Estimated by a model fitted to DFT

Within estimated HSE06, the first-neighbour pair formed by the Al-on-Ca substitution and the N-on-F substitution in fluorite CaF2 (remark: shallow levels aren't counted) is found to have a +3/+2 level relative to the VBM of 1.99 eV.
Within ML-HSE06, Ga on In's site next to Te on O's site in bixbyite In2O3 (remark: shallow levels aren't counted) is found to have a transition level above valence band (+4/+2) of 0.89 eV.
Li in place of one Si atom next to Pd on the C site in 4H-SiC was studied in surrogate HSE06 (remark: shallow levels aren't counted), where its +1/0 ionization level above the VBM equals 1 eV.
Cd replacing a Zn atom paired with a Ni_i interstitial in zinc-blende ZnSe (space group F-43m) was studied in surrogate HSE06 (remark: shallow levels aren't counted), where its +1/0 thermodynamic level (from VBM) equals 1.02 eV.
Within ML-estimated HSE06, the Se-on-O substitution and interstitial Cu on neighbouring sites in α-Al2O3 (space group R-3c) (remark: shallow levels aren't counted) is found to have a transition level above valence band (+4/+3) of 0.51 eV.
Within ML-estimated HSE06, a complex of a N_O substitution and S at an O site in wurtzite ZnO (remark: shallow levels aren't counted) is found to have a +1/0 level, VBM-referenced of 0.9 eV.
A nearest-neighbor pair of Y substituting for Ge and Fe at a Ge site in argutite (GeO2) was studied in ML-estimated HSE06 (remark: shallow levels aren't counted), where its 0/-1 level relative to the VBM equals 1.19 eV.
Within ML-predicted HSE06, substitutional Ti on the Hf site paired with Fe occupying one Hf site at nearest-neighbour distance in HfO2 (space group Pca21) (remark: shallow levels aren't counted) is found to have a -3/-4 level, VBM-referenced of 5.51 eV.
Within ML-estimated HSE06, the Sn-on-C substitution as a nearest neighbour of an interstitial N atom in diamond (C) (remark: shallow levels aren't counted) is found to have a position of the +1/0 level above the VBM of 1.98 eV.
The Na_i defect immediately neighbouring the Mn interstitial in zinc-blende InP was studied in ML-estimated HSE06 (remark: shallow levels aren't counted), where its transition level above valence band (+3/+2) equals 0.14 eV.
The 1NN complex of a single Sn atom replacing Si with Cl occupying one O site in hafnon (HfSiO4) was studied in estimated HSE06 (remark: shallow levels aren't counted), where its ε(+3/+1) referenced to the valence band edge equals 0.24 eV.
The Li interstitial neighboring the vanadium interstitial in rock-salt magnesium monoxide was studied in ML-predicted DFT-HSE06 (remark: shallow levels aren't counted), where its (+/2+) charge transition level above the VBM equals 5.06 eV.
Li substituting for Ga as a nearest neighbour of Mo on the Ga sublattice in β-Ga2O3 was studied in ML-predicted HSE06 (remark: shallow levels aren't counted), where its ε(+1/0) referenced to the valence band edge equals 1.95 eV.
Within ML-estimated HSE06, one Cr atom in an interstitial position and the Mg-on-Be substitution on neighbouring sites in wurtzite BeO (space group P63mc) (remark: shallow levels aren't counted) is found to have an energy of the -2/-4 transition above the valence band top of 9.55 eV.
Within ML-HSE06, a complex of Al substituting for Si and the K interstitial at nearest-neighbour separation in beta-Si3N4 (remark: shallow levels aren't counted) is found to have a transition level above valence band (+1/0) of 0.11 eV.
Within ML-HSE06, interstitial Cu immediately neighbouring substitutional Al on the Ga site in zinc-blende GaAs (space group F-43m) (remark: shallow levels aren't counted) is found to have a transition level for +1/-1 relative to the VBM of 1.33 eV.
Within ML-HSE06, a H interstitial paired with a vanadium interstitial in diamond cubic elemental silicon (space group Fd-3m, no. 227) (remark: shallow levels aren't counted) is found to have a (+/0) defect level above the top of the valence band of 0.65 eV.
Within surrogate HSE06, F on As's site next to La on B's site in cubic BAs (space group F-43m) (remark: shallow levels aren't counted) is found to have a ε(+2/+1) above the valence band maximum of 0.27 eV.
Within estimated HSE06, a vacant Si site beside Y substituting for Si in Si2N2O (space group Cmc21) (remark: shallow levels aren't counted) is found to have a ε(0/-1) − E_V of 2.35 eV.
Zinc substituting for gallium beside potassium in place of one zinc atom in InGaZnO4 (space group P2/m) (an ordered alloy) was studied in ML-estimated HSE06 (remark: shallow levels aren't counted), where its energy of the +1/0 transition above the valence band top equals 0.43 eV.
One Si atom in place of a host Zr atom adjacent to the H_i defect in HfZrO4 (space group Pc) (an ordered alloy) was studied in ML-estimated HSE06 (remark: shallow levels aren't counted), where its position of the +1/-1 level above the VBM equals 3.71 eV.
C on Sn's site next to a vacancy of Sn in rutile SnO2 was studied in surrogate HSE06 (remark: shallow levels aren't counted), where its ε(+2/+1) referenced to the valence band edge equals 0.41 eV.
A nearest-neighbor pair of Zn in place of one B atom and P at a N site in hexagonal BN was studied in ML-HSE06 (remark: shallow levels aren't counted), where its 0/-1 ionization level above the VBM equals 2.94 eV.
Within ML-predicted HSE06, a single I atom replacing O with Si on the Zr sublattice as its nearest neighbour in monoclinic ZrO2 (space group P21/c) (remark: shallow levels aren't counted) is found to have a E(+1/-1) − E_VBM of 4.62 eV.